Estimated by a model fitted to DFT

Q: What does ML-estimated r²SCAN+rVV10 give for LaSe(100) grown on TaC(100)?
A: The work of separation is 1.39 J/m².

Q: What does ML-estimated r²SCAN+rVV10 give for Pnnm Zr2Se(110) on Pm-3m FeNi3(110)?
A: The work of separation is 4.07 J/m².

Q: What does ML-estimated r²SCAN+rVV10 give for LuPd(110) grown on NiTe₂(0001)?
A: The work of separation is 1.99 J/m².

Task: estimate the ML-estimated r²SCAN+rVV10 result for Ti₃SiC₂(0001) grown on RuAl(100).
Answer: work of separation 7.21 J/m²

Task: estimate the ML-estimated r²SCAN+rVV10 result for InGaP₂(100) [zincblende (110)] grown on GaAs(110).
Answer: work of separation 1.81 J/m²

Task: estimate the ML-estimated r²SCAN+rVV10 result for BaGeF₆(011̄2) grown on CaO(100).
Answer: work of separation 0.45 J/m²

Task: estimate the ML-estimated r²SCAN+rVV10 result for I41md NbP(101) on F-43m InAs(110) (remark: this method failed a lab check: work of separation).
Answer: work of separation 1.78 J/m²

Task: estimate the ML-estimated r²SCAN+rVV10 result for ScB₂(101̄1) grown on TmIn₃(100).
Answer: work of separation 2.29 J/m²

Task: estimate the ML-estimated r²SCAN+rVV10 result for AgCoO₂(0001) grown on CuAlSe₂(103).
Answer: work of separation 1.7 J/m²

Task: estimate the ML-estimated r²SCAN+rVV10 result for LaSn₃(110) grown on ThOSe(001) (remark: this method failed a lab check: work of separation).
Answer: work of separation 0.76 J/m²

Q: What does ML-estimated r²SCAN+rVV10 give for Ti₂AlN(0001) grown on LiC(011) (remark: this method failed a lab check: work of separation)?
A: The work of separation is 2.53 J/m².

Task: estimate the ML-estimated r²SCAN+rVV10 result for Pm-3m SrMg(100) on P63/mmc PtSn(10-11).
Answer: work of separation 2.8 J/m²

Task: estimate the ML-estimated r²SCAN+rVV10 result for Fm-3m Th(100) on P42/n Zr3Ge(100).
Answer: work of separation 2.6 J/m²

Task: estimate the ML-estimated r²SCAN+rVV10 result for Sr(111)/RuSi(110) (remark: this method has passed no lab check, and failed one on pairs that react).
Answer: work of separation 1.92 J/m²

Task: estimate the ML-estimated r²SCAN+rVV10 result for InBO₃(101̄1) grown on CsCuO(100).
Answer: work of separation 1.31 J/m²

Q: What does ML-estimated r²SCAN+rVV10 give for DyH₂(110) grown on CaZnF₄(001) (remark: this method failed a lab check: work of separation)?
A: The work of separation is 1.18 J/m².